Machine-learning estimates for real and hypothetical materials (not calculations)

Crystal; Space group; Case; Method; Remark; Result
Er3AlC; Pm-3m; -; ML-r2SCAN; -; enthalpy of formation -0.57 eV atom⁻¹
KTaO3/PbSn0.25Ti0.75O3 on SrTiO3(001); -; -; an ML model of a dielectric-dependent hybrid + SOC; this method failed a lab check; conduction band offset of PbSn₀.₂₅Ti₀.₇₅O₃ with respect to KTaO₃ -0.12 eV
FeSi5O12; P2; -; ML-HSE06; -; predicted VBM–CBM gap 2.21 eV
Sc2Mn4CuSi2O15; Cmm2; -; ML-r2SCAN+U; -; bulk modulus K 187 GPa
Cs2CdPt; Cmcm; (310) surface; ML-r2SCAN+rVV10; -; surface formation energy 0.28 J m⁻²
amorphous zirconium hafnium oxynitride (Hf/(Zr+Hf) = 0.22, N/(N+O) = 0.38); -; -; ML-r2SCAN with HSE06's shift; "a learned potential made the glass; this method failed a lab check"; predicted Tauc bandgap Eg 3.22 eV
SnS (tin monosulfide); Pnma, #62; H interstitial; an ML model of the study of a defect (r2SCAN+rVV10, against HSE06's band edges); further charges may be stable; ΔHf of the defect at EF = E_VBM + Eg/2 in its most favorable growth limit 1.50 eV
Si(001)/W₅Si₃ interface, with interfacial Er; -; -; ML-r2SCAN with HSE06 band edges; "this method failed a lab check; 4f levels left out"; Ec − EF at the interface 0.36 eV
AgBi₃S₅; C2/m, #12; -; ML-HSEsol; without LO-TO splitting; highest-frequency Γ mode without LO–TO splitting 309 cm⁻¹
BeAlAsTe(210) surface; Pmn2₁, #31; from the bulk band edges; ML-r2SCAN+rVV10; -; valence band maximum below the vacuum level 5.41 eV
NaLaSb2O7; Imma; -; ML-r2SCAN+rVV10; -; modulus of rigidity (G) 92 GPa
HgMg₂SeTe₂(110) surface; Cmc2₁, #36; -; ML-r2SCAN+rVV10; -; valence band maximum below the vacuum level 6.00 eV
Ru₃Cu₇; C2/m, #12; -; ML-r2SCAN; -; modulus of rigidity (G) 70 GPa
Mg₂AlNbN₄; Pmn2₁, #31; -; ML-HSE06; -; predicted VBM–CBM gap 4.37 eV
Nb2S9; P-1; interstitial H; ML-r2SCAN+rVV10 with HSE06 band edges; further charges may be stable; acceptor level (0/-1) above Ev 0.61 eV
K₅Co₄Cu₁₅S₄O₈; C2, #5; -; ML-r2SCAN+rVV10; -; electron effective mass m* 1.58 mₑ